Rough figures, taken from calculations and perturbed at random.

As for As substituting for Ge or Si at the Si/Si0.75Ge0.25(001) interface (1.66 x 10^14 cm^-2) (remark: the alloy is an ordered stand-in), the segregation energy (from the interior of Si) with approximate HSE06 comes out at about 0.00 eV.
The entry for Bi in place of As or P at the interface of In0.5Ga0.5As on InP(001) (1.43×10¹⁴ per cm²) records the approximate r²SCAN segregation energy (from the interior of In0.5Ga0.5As) as about 0.1 eV.
Result for Se in place of Ge or Si at the interface of Si0.75Ge0.25 on Si(001) (1.69×10¹⁴ per cm²) (remark: the alloy is an ordered stand-in), approximate r²SCAN level, segregation energy (from the interior of Si): about -0.09 eV.
As for F_i at the Si0.5Ge0.5/Si(110) heterointerface (0.6 x 10^14 cm^-2) (remark: the alloy is an ordered stand-in), the segregation energy (from the interior of Si) with approximate r²SCAN comes out at -0.17 eV.
Approximate r²SCAN | In substituting for Ge or Si at the Si0.5Ge0.5/Si(110) heterointerface (1.19 x 10^14 cm^-2) (remark: the alloy is an ordered stand-in) | segregation energy (from the interior of Si) | -0.24 eV
The entry for the Sc-on-Al or Sc-on-In substitutional defect at the interface of In0.5Al0.5As on (001) InP (1.43 x 10^14 cm^-2) records the approximate HSE06 segregation energy (from the interior of In0.5Al0.5As) as about -0.17 eV.
Next is Sn in place of Al or Ga at the interface of Al0.25Ga0.75N on GaN(0001) (0.95×10¹⁴ per cm²), where approximate r²SCAN puts the segregation energy (from the interior of GaN) at 0.0 eV.
Checked the approximate r²SCAN segregation energy (from the interior of Si0.75Ge0.25) for Na as an interstitial at the interface of Si0.75Ge0.25 on Si(001) (0.84×10¹⁴ per cm²) (remark: the alloy is an ordered stand-in) and got about 0.0 eV.
Our approximate HSE06 estimate of the segregation energy (from the interior of Si) for gallium occupying Ge or Si lattice sites at the interface of germanium on (111)-oriented silicon (1.95 x 10^14 cm^-2) is about -0.53 eV.
